Estimates from a network trained on simulations for known or invented materials (not calculations)

We ran ML-DFT-r2SCAN on KBaHgSb (P-1) (remark: without LO-TO splitting) and found that its highest zone-center phonon is 128 cm⁻¹.

When Cs2SnCl6 (Fm-3m) is calculated with ML-r2SCAN+rVV10 (remark: without LO-TO splitting), the highest zone-center phonon is 302 cm⁻¹.

When Mg2Sn3Se8 (P-31m) is calculated with ML-r2SCAN+rVV10 (remark: without LO-TO splitting), the highest zone-center phonon is 281 cm⁻¹.

We ran ML-r2SCAN+U on Sr24Sn3GeO32 (Pm-3m) (remark: without LO-TO splitting) and found that its highest zone-center phonon is 560 cm⁻¹.

When ReTeSe (C2/m) is calculated with ML-r2SCAN+rVV10 (remark: without LO-TO splitting), the highest zone-center phonon is 288 cm⁻¹.

When CuAlW2O8 (P2/c) is calculated with ML-DFT-r2SCAN (remark: without LO-TO splitting), the highest zone-center phonon is 890 cm⁻¹.

We ran ML-DFT-r2SCAN on Pd2Ni3O8 (C2/m) (remark: without LO-TO splitting) and found that its highest zone-center phonon is 653 cm⁻¹.

When NaLi2Pa3Ni3Se9 (P3) is calculated with ML-r2SCAN+rVV10 (remark: without LO-TO splitting), the highest zone-center phonon is 318 cm⁻¹.

We ran ML-r2SCAN+U on TlCu2MoOs2F18 (P1) (remark: without LO-TO splitting) and found that its highest zone-center phonon is 669 cm⁻¹.

When Li2HfInCu2SbO10 (P-1) is calculated with ML-r2SCAN+U (remark: without LO-TO splitting), the highest zone-center phonon is 740 cm⁻¹.

When NbS2F2 (P-1) is calculated with ML-r2SCAN+rVV10 (remark: without LO-TO splitting), the highest zone-center phonon is 637 cm⁻¹.

We ran ML-DFT-r2SCAN on CsLuF4 (Cmcm) (remark: without LO-TO splitting) and found that its highest zone-center phonon is 530 cm⁻¹.

When NaLuF4 (I41/a) is calculated with ML-DFT-r2SCAN (remark: without LO-TO splitting), the highest zone-center phonon is 456 cm⁻¹.

When Er2Zr2O7 (Fd-3m) is calculated with ML-DFT-r2SCAN (remark: without LO-TO splitting), the highest zone-center phonon is 788 cm⁻¹.

When K2In2Se3 (C2/m) is calculated with ML-r2SCAN+rVV10 (remark: without LO-TO splitting), the highest zone-center phonon is 225 cm⁻¹.

When SiB4O8 (C2) is calculated with ML-r2SCAN+rVV10 (remark: without LO-TO splitting), the highest zone-center phonon is 1275 cm⁻¹.